formula	symmetry	case	functional	remark	result
Zn4FeB	P4/mmm	-	ML-r2SCAN meta-GGA	-	heat of formation 0.1 eV per atom
PuSbCl	P4/nmm	-	ML-r2SCAN+rVV10	-	estimated bandgap 0.0 eV
glassy silicon boron aluminum phosphorus oxide (B/(Si+B+Al+P) = 0.32, Al/(Si+B+Al+P) = 0.16, P/(Si+B+Al+P) = 0.09)	-	-	ML-r2SCAN with HSE06's shift	a learned potential made the glass; this method failed a lab check	estimated Tauc bandgap E_g 7.6 eV
ZrAl2Ge7MoO22	C2	-	ML-r2SCAN meta-GGA	-	heat of formation -2.2 eV per atom
glassy Sc-Y-O (cation ratio Sc:Y = 96:4)	-	-	ML-r2SCAN+rVV10	a learned potential made the glass	formation energy per atom (E_form) -3.8 eV per atom
Ba2PbZrO6(331) surface	Fm-3m	-	ML-r2SCAN+rVV10	-	ionization energy 5.2 eV
Dy3InN	Pm-3m	-	ML-r2SCAN meta-GGA	-	Drude plasma frequency 3.2 eV
HgC6As	P3	neutral C vacancy defect, C-rich	ML-r2SCAN meta-GGA	-	E_f 3.6 eV